Estimated by a model fitted to DFT

At the ML-DFT (r2SCAN) level, Co migration by the interstitial mechanism in Si2N2O in Cmc21 (orthorhombic, charge +3) shows a migration barrier of 0.69 eV.
According to surrogate DFT (r2SCAN), iron interstitial migration in monoclinic zirconia in #14 (monoclinic, +2 charge state) has a migration barrier of 3.29 eV.
At the surrogate DFT (r2SCAN) level, nickel interstitial migration in rhombohedral lanthanum aluminate in #167 (rhombohedral, neutral) shows a migration barrier of 1.27 eV.
At the ML-predicted DFT (r2SCAN) level, phosphorus interstitial migration in monoclinic hafnium oxide in #14 (monoclinic, +1 charge state) shows a migration barrier of 2.33 eV.
According to surrogate hybrid DFT (HSE06), Ca migration by the vacancy mechanism in C in Fd-3m (diamond-cubic, on C's site, paired with a vacancy of C, charge +2) has a migration barrier of 8.44 eV.
At the ML-predicted DFT (r2SCAN) level, tungsten interstitial migration in trigonal germanium dioxide in #152 (α-quartz, +3 charge state) shows a migration barrier of 1.38 eV.
At the estimated DFT (r2SCAN) level, sulfur interstitial migration in monoclinic HZO in #7 (ordered ferroelectric, neutral) shows a migration barrier of 0.88 eV.
According to ML-DFT (r2SCAN), vacancy-mediated selenium diffusion on the nitrogen sublattice in hexagonal tantalum nitride in #187 (WC-type) has a migration barrier of 5.15 eV.
At the estimated hybrid DFT (HSE06) level, Ti migration by the vacancy mechanism in GaSb in F-43m (zinc-blende, on Ga's site, paired with a vacancy of Ga, charge -2) shows a migration barrier of 1.86 eV.
According to surrogate DFT (r2SCAN), Ge migration by the interstitial mechanism in ZnS in F-43m (zinc-blende, charge +4) has a migration barrier of 1.77 eV.
According to estimated hybrid DFT (HSE06), fluorine interstitial migration in tetragonal titanium dioxide in #136 (rutile, -1 charge state) has a migration barrier of 0.33 eV.
According to ML-estimated hybrid DFT (HSE06), As migration by the vacancy mechanism in SiC in P63mc (4H, on C's site, paired with a vacancy of C, charge 0) has a migration barrier of 4.15 eV.
According to ML-estimated hybrid DFT (HSE06), Se migration by the vacancy mechanism in BeO in P63mc (wurtzite, on O's site, paired with a vacancy of O, charge +2) has a migration barrier of 3.23 eV.
At the ML-DFT (r2SCAN) level, N migration by the interstitial mechanism in ZnO in P63mc (wurtzite, charge -1) shows a migration barrier of 1.56 eV.
At the estimated DFT (r2SCAN) level, Sb migration by the vacancy mechanism in Ta in Im-3m (bcc, on Ta's site, paired with a vacancy of Ta) shows a migration barrier of 1.04 eV.
According to surrogate DFT (r2SCAN), I migration by the interstitial mechanism in In2O3 in Ia-3 (bixbyite, charge -1) has a migration barrier of 1.63 eV.